Estimates, from a fitted model

For each compound: ML-estimated Debye temperature Θ_D [K]; ML-estimated polycrystalline Young's modulus [GPa]
Ba0.3K0.7Fe2As2 (Fmmm) | 269 75
Sc5P4 | 468 146
Al2Ag | 317 85
Sr5Yb2Al12Pb | 300 85
Pt0.59Pd0.41 | 258 168
TmPd4Ga8 | 302 134
Au0.2Pd0.8Te2 | 205 71
LiAsCa | 386 88
Sr6Cd23 | 189 52
Cd2Al2Se5 | 210 49.2
TeBiPt | 190 100
Cu5S3 | 282 74
Hf0.8Zr0.2N0.97O0.01 | 449 401
Ba0.85Ir2.4Ru1.6As12 | 320 174
K2Al5 | 349 51
Cd2B7Os2 | 489 320
SrCo4As4 | 320 132
Ir6Ta6C | 301 334
YPb | 210 83
Sc3Re2B3 | 477 302
Rb5HfAs3 | 140 21.1
Ti2PbS4 | 253 72
Er2CuGe3 (P6/mmm) | 295 117
LaCdGe (P-62m) | 268 100
Li0.4Ca0.6Pb3 | 126 36.2
AgCoAs (P4/nmm) | 264 108
Te0.4W0.6O2 (P43212) | 270 83
Co0.6Nb0.8Ni0.4Sb | 324 170
LaSn2Ru | 234 100
Sr4Zn2In3Sb7 | 199 54
Zr5Ge4 | 379 205
Mn0.6Co2.4Sn2Ru2 | 323 182